| compound | symmetry | case | functional | remark | ε(0/+) − E_v [eV] |
|---|---|---|---|---|---|
| Ga3AlO6 | P-1, no. 2 | Ti-for-Al substitution | ML-r2SCAN with HSE06 band edges | further charges may be stable | 3.7 |